Within ML-r2SCAN+U, the ZnMo3F20 (01-1) surface (space group P-1) is found to have an ionization potential (IP) of 10.17 eV.
A neutral Br vacancy defect in Sr4P2BrCl (space group P2/m) (Br-rich limit) was studied in ML-r2SCAN+rVV10, where its E_f equals 4.30 eV.
Within ML-HSE06, BaCuBSe3 (space group P6_3/m) (remark: without LO-TO splitting) is found to have a highest Γ-point phonon frequency of 740 1/cm.
In and Pt on each other's sites in Ho3Pt2In9 (space group Immm) (charge: 0) was studied in ML-r2SCAN, where its swap energy ΔE_swap for two nearby atoms equals 0.70 eV.
Within ML-HSE06, Zn3Ga2Se6 (space group C2) is found to have a predicted band-gap energy of 2.29 eV.
Within ML-r2SCAN, PtAg6Zn5 (space group Amm2) is found to have an ω_p of 7.10 eV.
4H-SiC(0001) with a WNi4 overlayer was studied in ML-r2SCAN, where its interface energy E_int equals 1.29 J/m2.
Ba5CeSiP6 (space group P-1) was studied in ML-HSE06, where its clamped-ion dielectric permittivity ε(∞) equals 8.8.
Within ML-r2SCAN, the Al2O3/Hf3Sc interface (remark: a learned potential made the glass; this method failed a lab check) is found to have an eWF of 3.57 eV.
the LaGaO3(100) (orthorhombic perovskite type)/CuAu(101) interface was studied in ML-r2SCAN+rVV10 with HSE06 band edges, where its n-type barrier height equals 2.30 eV.
Fm-3m Yb(110) on R-3m GeSb2Te4(0001) was studied in ML-r2SCAN+rVV10 with HSE06 band edges (remark: this method failed a lab check), where its n-type barrier height equals -0.09 eV.
Within ML-r2SCAN with hybrid band edges, amorphous B0.8Hf0.2O1.16N0.29 on GaN (remark: a learned potential made the glass; this method failed a lab check) is found to have a conduction-band offset ΔE_c (barrier for electrons) of 3.47 eV.
amorphous Ta98Ga2 oxide was studied in ML-r2SCAN+rVV10 (remark: a learned potential made the glass), where its ρ equals 7.41 g/cm3.
Within ML-r2SCAN, Zn2FeO3F (space group P4/nmm) is found to have a directionally averaged lattice thermal conductivity κ_l at 300 K for a monoisotopic composition (Peierls–Boltzmann equation, r2SCAN) of 7.3 W m-1 K-1.
Within ML-r2SCAN, CrTaCo2 (space group Fm-3m) is found to have a predicted band-gap energy of 0.00 eV.
amorphous Sr0.7Sc0.3O1.15 on GaN was studied in ML-r2SCAN with hybrid band edges (remark: a learned potential made the glass; this method failed a lab check), where its conduction-band offset ΔE_c (barrier for electrons) equals 1.44 eV.
Within ML-r2SCAN on a learned potential's paths, O vacancy (Vac_O) diffusion in Pb4Y3BiO14 (space group R-3m) (ion charge: -2, path: the easiest) is found to have a diffusion energy barrier of 0.81 eV.
Within ML-r2SCAN, scandium in aluminum at 750 K is found to have a GB segregation free energy of -0.36 eV.
the TmTaC2 (100) surface (space group Pnma) was studied in ML-r2SCAN, where its work function equals 3.55 eV.
Within ML-r2SCAN+rVV10, the In2O3(0001) (corundum structure)/Sc(0001) interface (remark: this method failed a lab check) is found to have a work of separation (WoS) of 4.16 J/m2.
Zr2Ti2Mn5As8 (space group P2/m) was studied in ML-r2SCAN, where its bulk modulus B_0 equals 88 GPa.
Within ML-r2SCAN+rVV10, amorphous Si0.45Y0.42Al0.13O1.725 (remark: a learned potential made the glass) is found to have a ρ of 3.76 g/cm3.
Within ML-r2SCAN+rVV10 with HSE06 band edges, monolayer GeS on NbN(100) (remark: this method failed a lab check) is found to have an n-type barrier height of 0.57 eV.
the CaSnO3(001) (orthorhombic perovskite type)/Sr(111) interface was studied in ML-r2SCAN+rVV10 with HSE06 band edges, where its n-type barrier height equals 0.07 eV.
Within ML-r2SCAN+rVV10, Fm-3m GeTe(100) on R-3m Al4C3(0001) (remark: this method failed a lab check) is found to have a work of interfacial separation of 0.53 J/m2.
Within ML-r2SCAN, CuSe2 (space group Fm-3m) is found to have a ΔE_f of -0.06 eV atom⁻¹.
ZnInCrS4 (space group Imma) was studied in ML-r2SCAN (remark: without LO-TO splitting), where its highest Γ-point phonon frequency equals 373 1/cm.
Within ML-r2SCAN, the Li3Pd2HgIn4 (112) surface (space group P-4m2) is found to have a surface formation energy of 0.69 J/m2.
Cr5(PO4)4 (space group P-1) was studied in ML-r2SCAN+U and HSE06, where its total (electronic + ionic) dielectric constant equals 7.5.
Within ML-r2SCAN+rVV10, Ca(111) on TaN-ended TaN(11−21) (ε-TaN structure) (remark: this method failed a lab check) is found to have a work of separation (WoS) of 2.11 J/m2.
the CaB2O4 (11-20) surface (space group R-3) was studied in ML-r2SCAN, where its surface formation energy equals 0.73 J/m2.
Pb substituting for Tl in RbKTl2O2 (space group Cm) was studied in ML-r2SCAN with HSE06 band edges (remark: further charges may be stable), where its (0/+1) level relative to the valence band maximum equals 1.77 eV.